Estimated by a model fitted to DFT

According to ML-r2SCAN, Mn_i carrying total charge +1 in HfO2 (monoclinic) has a diffusion barrier of 3.09 eV.
At the surrogate HSE06 level, the nearest-neighbour pair of an interstitial Cr atom and the F-on-O substitution in HfZrO4 (Pc) (an ordered alloy) (remark: shallow levels aren't counted) shows a transition level above valence band (+5/+4) of 1.08 eV.
According to ML-predicted HSE06, a Ba_La substitution next to a V_La vacancy in hexagonal La2O3 (P-3m1) has a binding energy in the neutral charge state of -0.15 eV.
According to ML-predicted HSE06, substitutional In on the Ga site immediately neighbouring interstitial Co in zinc-blende GaP (F-43m) has a binding energy of the neutral pair of 0.08 eV.
According to ML-estimated HSE06, Hf on Mg's site next to Ti on Mg's site in MgO (Fm-3m) has a binding energy when E_F lies at mid-gap of -0.73 eV.
According to ML-HSE06, tin at a silicon site beside oxygen in place of one carbon atom in 4H-SiC has a binding energy for O_C(0) + Sn_Si(0) → O_C–Sn_Si(0) of 1.14 eV.
According to surrogate HSE06, the nearest-neighbour configuration of the Y-on-Si substitution and the Si vacancy in α-quartz SiO2 has an association energy for Y_Si(0) + v_Si(0) → Y_Si–v_Si(0) of 3.55 eV.
According to estimated r2SCAN, W_In + V_In complex in charge state 0 in zinc-blende InP has a migration barrier of 2.13 eV.
At the surrogate HSE06 level, a V_Ga vacancy paired with a Be_i interstitial in wurtzite GaN (P63mc) (remark: shallow levels aren't counted) shows a +1/0 charge-state transition energy above the VBM of 0.61 eV.
At the estimated HSE06 level, one W atom in place of a host Zr atom as a nearest neighbour of one In atom in place of a host Zr atom in monoclinic ZrO2 (remark: shallow levels aren't counted) shows a position of the 0/-1 level above the VBM of 3.74 eV.
At the surrogate HSE06 level, P at a site normally held by Te and the N interstitial side by side in zinc-blende ZnTe (remark: shallow levels aren't counted) shows a 0/-1 charge-state transition energy above the VBM of 0.82 eV.
At the surrogate HSE06 level, the first-neighbour pair formed by the Sn_Al substitutional defect and an interstitial O atom in alpha-Al2O3 (R-3c) (remark: shallow levels aren't counted) shows a ε(+1/-1) − E_V of 3.59 eV.